Estimates for ideal, clean interfaces

compound & functional & remark & work of separation [J/m²] \\
\hline
ZrN (100) with an YGe (010) overlayer & ML-predicted r2SCAN+rVV10 & - & 1.66 \\
Li$_{2}$O (111) with a Pt$_{2}$Si$_{3}$ (0001) overlayer & ML-predicted r2SCAN+rVV10 & this method failed a lab check: work of separation & 1.26 \\
LaB$_{6}$ (111) with a SrMg (110) overlayer & ML-predicted r2SCAN+rVV10 & - & 1.36 \\
tetragonal ZrO$_{2}$ (100) with a NiMnSb (110) overlayer & ML-predicted r2SCAN+rVV10 & this method failed a lab check: work of separation & 1.38 \\
CoAl (110)–V-terminated V$_{3}$Si (111) interface & ML-predicted r2SCAN+rVV10 & this method has passed no lab check, and failed one on pairs that react & 3.98 \\
Y$_{6}$WO$_{12}$ (01-12) with a V$_{3}$Si (110) overlayer & ML-predicted r2SCAN+rVV10 & this method failed a lab check: work of separation & 2.65 \\
La (111)–rock salt-structured TaN (001) interface & ML-predicted r2SCAN+rVV10 & this method has passed no lab check, and failed one on pairs that react & 2.36 \\
MgTa$_{2}$O$_{6}$ (101) with a NbAs$_{2}$ (001) overlayer & ML-predicted r2SCAN+rVV10 & this method failed a lab check: work of separation & 1.09 \\
Ca$_{3}$SnO (100) with a Cu (100) overlayer & ML-predicted r2SCAN+rVV10 & this method failed a lab check: work of separation & 1.19 \\
RbLaO$_{2}$ (10-14) with a PtIn$_{2}$ (111) overlayer & ML-predicted r2SCAN+rVV10 & this method failed a lab check: work of separation & 0.76 \\
Zr$_{3}$O (0001) with a PtSe$_{2}$ (0001) overlayer & ML-predicted r2SCAN+rVV10 & - & 2.35 \\
MgAu (111) with a Nb$_{2}$AlC (0001) overlayer & ML-predicted r2SCAN+rVV10 & - & 3.21 \\